Surrogate-model predictions

ML-estimated r2SCAN+rVV10 predicts that ZrMo$_2$ (110) [Fd$\bar{3}$m]/TiAl (001) [P4/mmm] has a work of separation (WoS) of 4.44 J/m^2.

ML-estimated r2SCAN+rVV10 gives GaPO$_4$ (0001) [P3$_1$21]/SrMg$_2$N$_2$ (0001) [P$\bar{3}$m1] a work of separation (WoS) of 2.53 J/m^2.

ML-estimated r2SCAN+rVV10 gives ThNi$_2$ (0001) [P6/mmm]/RuAl (111) [Pm$\bar{3}$m] a work of separation (WoS) of 5.93 J/m^2.

ML-estimated r2SCAN+rVV10 gives I4/m Ti4O5(001) on Im-3m W(100) a work of separation (WoS) of 3.77 J/m^2.

ML-estimated r2SCAN+rVV10 gives SmSI (0001) [R$\bar{3}$m]/CuCl (100) [F$\bar{4}$3m] a work of separation (WoS) of 0.25 J/m^2.

ML-estimated r2SCAN+rVV10 predicts that YMg (110) [Pm$\bar{3}$m]/ScAuSn (100) [F$\bar{4}$3m] (remark: this method failed a lab check: work of separation) has a work of separation (WoS) of 2.05 J/m^2.

ML-estimated r2SCAN+rVV10 predicts that a Li (110) coating on Al-terminated γ-LiAlO2-structured LiAlO$_2$ (101) (remark: this method failed a lab check: a work of adhesion's change between two substrates) has an interfacial cleavage energy of 1.98 J/m^2.

ML-estimated r2SCAN+rVV10 gives HoRh (110) [Pm$\bar{3}$m]/Fe (110) [Im$\bar{3}$m] a work of separation (WoS) of 3.46 J/m^2.